Machine-learning estimates, not calculations

Within surrogate r2SCAN+rVV10, a film of Cu2ZnGeTe4(001) on osmium diphosphide (101) is found to have a work of separation of 1.52 J/m².
Within surrogate r2SCAN+rVV10, a film of Nb6C5(110) on manganese arsenide (10-11) is found to have a work of separation of 2.76 J/m².
a film of copper tantalum selenide (110) on Cs2PtC2(10-10) was studied in surrogate r2SCAN+rVV10, where its work of separation equals 0.38 J/m².
Within surrogate r2SCAN+rVV10, a film of gadolinium vanadate (100) on t-ZrO2(101) is found to have a work of separation of 1.42 J/m².
Within surrogate r2SCAN+rVV10, a film of FeCo(110) on hexagonal cadmium sulfide (11-20) (remark: this method failed a lab check: work of separation) is found to have a work of separation of 1.68 J/m².
Within surrogate r2SCAN+rVV10, Cmcm ZrSi2(001) on I41/amd Mo2N(001) is found to have a work of separation of 2.89 J/m².
a film of platinum digermanide (110) on bismuth indate (010) was studied in surrogate r2SCAN+rVV10 (remark: this method failed a lab check: work of separation), where its work of separation equals 1.28 J/m².
Within surrogate r2SCAN+rVV10, a film of lead selenide (110) on magnesium germanide (110) is found to have a work of separation of 1.2 J/m².
Cmcm ScGe2(010) on P4/nmm LaSF(101) was studied in surrogate r2SCAN+rVV10 (remark: this method failed a lab check: work of separation), where its work of separation equals 1.36 J/m².
a film of TiIr3(100) on antimony selenide (100) was studied in surrogate r2SCAN+rVV10 (remark: this method failed a lab check: work of separation), where its work of separation equals 2.66 J/m².
Fe(110) on TaB(101) (CrB structure) was studied in surrogate r2SCAN+rVV10 (remark: this method has passed no lab check, and failed one on pairs that react), where its work of separation equals 4.23 J/m².
a film of tetragonal yttrium disilicide (001) on thorium monophosphide (100) was studied in surrogate r2SCAN+rVV10, where its work of separation equals 1.53 J/m².